{"compound": "Sr2ZnWO6", "space_group": "C2/m", "system": "Zn on Sr's site", "method": "ML-DD-RSH-CAM", "remark": "further charges may be stable", "charge-state transition level (0/1+) referenced to the VBM [eV]": 1.7}
{"compound": "triclinic CaMo₆Te₈", "space_group": "P-1, triclinic", "system": "V_Te⁰ defect, Te-rich conditions", "method": "ML-r2SCAN meta-GGA", "ΔEf [eV]": 2.4}
{"compound": "tetragonal Rb₂AlF₅ (rubidium pentafluoroaluminate)", "space_group": "P4/mmm, tetragonal", "system": "temp. 300 K", "method": "ML-r2SCAN meta-GGA", "lattice thermal conductivity without isotope scattering [W m⁻¹ K⁻¹]": 1.4}
{"compound": "monoclinic Y₄ScS₇", "space_group": "Cm, monoclinic", "system": "Sc–Y antisite pair, charge: 0", "method": "ML-r2SCAN meta-GGA", "close anti-site pair energy [eV]": -0.1}
{"compound": "orthorhombic Ca₃Ga₄O₉", "space_group": "Cmm2, orthorhombic", "method": "ML-r2SCAN meta-GGA", "r2SCAN high-frequency relative permittivity": 3.3}
{"compound": "(100)-oriented monoclinic Al₂Mo₃W₃C₃ surface", "space_group": "Pm, monoclinic", "method": "an ML model of the study of adsorption in HSE06 (starting from r2SCAN's structures)", "nitrogen adsorption energy calculated with the HSE06 hybrid functional [eV]": -1.5}
{"compound": "Y2ZrS5", "space_group": "Pnma", "method": "ML-r2SCAN+rVV10", "mean κ_lat at 300 K with no phonon–isotope scattering (r2SCAN phonon BTE) [W m⁻¹ K⁻¹]": 4}
{"compound": "orthorhombic Sc₆TaV₁₇Co₁₈Sb₂₂", "space_group": "Cmc2₁, orthorhombic", "method": "ML-r2SCAN meta-GGA", "enthalpy of formation [eV per atom]": -0.4}
{"compound": "Hf2Mo3Ru", "space_group": "R-3m", "system": "(20-25) surface", "method": "ML-r2SCAN meta-GGA", "E_vac − EF [eV]": 3.8}
{"compound": "amorphous Sb59Se25Sr16", "method": "ML-r2SCAN+rVV10", "remark": "a learned potential made the glass", "formation energy relative to the pure elements [eV per atom]": -0.4}
{"compound": "trigonal InPt₂F₁₁", "space_group": "P3₁, trigonal", "method": "ML-HSE06 hybrid DFT", "estimated E_gap [eV]": 3.8}
{"compound": "SrLa2(Te3O8)(TeO3)2", "space_group": "C2/c", "method": "ML-HSE06 hybrid DFT", "high-frequency dielectric constant": 3.8}
{"compound": "ZnCdSe (37.5% Zn)/In₀.₁₂₅Al₀.₈₇₅As₀.₁₂₅Sb₀.₈₇₅ interface, pseudomorphic on InAs(001)", "method": "ML-HSE06 + spin-orbit coupling", "remark": "this method failed a lab check", "conduction band discontinuity ΔEc (positive if higher in In₀.₁₂₅Al₀.₈₇₅As₀.₁₂₅Sb₀.₈₇₅) [eV]": 1.1}
{"compound": "CsYSe2", "space_group": "R-3m", "method": "ML-HSE06 hybrid DFT", "estimated E_gap [eV]": 2.7}
{"compound": "film of SnSe₂(0001) (P-3m1) on BaSrTi₂O₆(100) (I4mm) [perovskite (110)], fit 3", "method": "ML-r2SCAN+rVV10 with HSE06 band edges", "valence band discontinuity ΔEv (positive if higher in SnSe₂) [eV]": 0.6}
{"compound": "amorphous TiO₂–BaO–HfO₂ (38 mol% TiO₂, 36 mol% BaO, 26 mol% HfO₂)", "method": "ML-r2SCAN+rVV10", "remark": "a learned potential made the glass", "elastic modulus [GPa]": 73}